To the reader: each result here is what a machine-learned model estimates the named functional would give, not a calculation or measurement. Some random noise has been added.

Next is the Tl(0001)/W2C(101) (ζ-Fe2N structure) junction incorporating 2.4e14 B atoms per square centimetre (remark: not checked against measurements), where ML-predicted r2SCAN puts the work of separation at 1.37 J/m2.
For an overlayer of Be(0001) on fluorite-type NiSi2(110) with 1.1e15 atoms/cm² of Cl at the buried interface (remark: not checked against measurements), the relaxed adhesion energy (work per area to split the interface, minimized over which surface keeps the impurity) expected from ML-predicted r2SCAN is 0.3 J/m2.
Within ML-predicted r2SCAN, the relaxed separation work (lower of the values for leaving the impurity on the film or on the substrate) for the interface between Pt(001) and IrO2(100) (rutile structure) containing F at 1.00 monolayer coverage (remark: not checked against measurements) comes to about 1.59 J/m².
[ML-predicted r2SCAN] The relaxed interfacial work of separation for an overlayer of Nb(110) on LiF(110) (rock salt structure) with S at 3.0 atoms per nm² at the buried interface (remark: not checked against measurements) is about 0.5 J/m2.
This section concerns WSi2(001) (molybdenum disilicide structure) covered first with 4.9e14 Cl atoms per square centimetre and then with Al3Sc(111) (remark: this method has passed no lab check, and failed one on pairs that react), whose relaxed separation work (lower of the values for leaving the impurity on the film or on the substrate) in ML-predicted r2SCAN+rVV10 is 0.8 J/m².
Note that the ML-predicted r2SCAN relaxed separation work for wurtzite-type AlN(10-10) covered first with P at a dose of 9.7e14 cm^-2 and then with Ni(111) (remark: not checked against measurements) is 1.0 J/m².
The short answer is that the ML-predicted r2SCAN relaxed adhesion energy (work per area to split the interface, minimized over which surface keeps the impurity) for the Sb(0001)/CuAl2-type W2B(101) junction incorporating O at 1/2 monolayer coverage (remark: not checked against measurements) is about 0.8 J/m².
